Surrogate-model predictions

Within ML-predicted HSE06, interstitial Cl next to interstitial K in zinc-blende GaAs is found to have a binding energy of the neutral pair of 1.2 eV.
Within ML-estimated HSE06, a complex of an extra Mn atom between lattice sites and substitutional C on the Si site at nearest-neighbour separation in zinc-blende SiC is found to have an equilibrium binding energy at mid-gap of 1.9 eV.
The Hf_Be-V_O pair in wurtzite BeO (P63mc) was studied in ML-predicted HSE06, where its equilibrium binding energy at the valence band's top equals -1.95 eV.
Within ML-estimated HSE06, Se on O's site next to Zr on Ga's site in β-Ga2O3 (C2/m) is found to have a binding energy with pair and constituents neutral of -0.38 eV.
Sn on Hf's site next to interstitial Na in polar orthorhombic HfO2 was studied in ML-HSE06, where its charge-conserving binding energy for Sn_Hf(-2) + Na_i(+1) → Sn_Hf–Na_i(-1) equals 0.69 eV.
The Sb_Ge-Cr_i pair in diamond-cubic Ge (Fd-3m) was studied in ML-predicted HSE06, where its energy gain upon Sb_Ge(+1) + Cr_i(0) → Sb_Ge–Cr_i(+1) equals 0.15 eV.
The B_Zr-C_O complex in monoclinic ZrO2 was studied in ML-predicted HSE06, where its binding energy in the neutral charge state equals 4.5 eV.
Substitutional Be on the Si site as a nearest neighbour of Sn occupying one Si site in diamond cubic Si was studied in ML-predicted HSE06, where its E_B (neutral) equals 0.57 eV.
A complex of yttrium in place of one aluminum atom and an iron interstitial in wurtzite AlN (P63mc) was studied in ML-predicted HSE06, where its Fermi-level-dependent binding energy at the conduction band's bottom equals 0.4 eV.
Substitutional P on the Zn site in the first coordination shell of Ag at a site normally held by Zn in zinc-blende ZnS (F-43m) was studied in ML-predicted HSE06, where its binding energy for Ag_Zn(0) + P_Zn(+1) → Ag_Zn–P_Zn(+1) equals 0.35 eV.
Zirconium at an aluminum site next to an extra, interstitial nitrogen atom in alpha-Al2O3 (R-3c) was studied in ML-predicted HSE06, where its binding energy for all-neutral constituents equals 3.99 eV.
Within ML-HSE06, the nearest-neighbour pair of substitutional Ta on the Si site and a single Ga atom replacing Si in sinoite (Si2N2O) is found to have a E_B (neutral) of 4.4 eV.
Lanthanum replacing a germanium atom beside beryllium in place of one germanium atom in quartz-type GeO2 was studied in ML-HSE06, where its neutral-state association energy equals 2.46 eV.
A single N atom replacing O immediately neighbouring interstitial C in litharge-type SnO was studied in ML-HSE06, where its binding energy (positive if they attract) (between neutral defects) equals 1.79 eV.
The B_C-Bi_C pair in C (Fd-3m) was studied in ML-HSE06, where its energy lowering upon pairing, B_C(-1) + Bi_C(+1) → B_C–Bi_C(0) equals 1.38 eV.
The first-neighbour pair formed by a single Mg atom replacing Sc and interstitial Be in cubic Sc2O3 (Ia-3) was studied in estimated HSE06, where its binding energy for Mg_Sc(-1) + Be_i(+2) → Mg_Sc–Be_i(+1) equals 1.02 eV.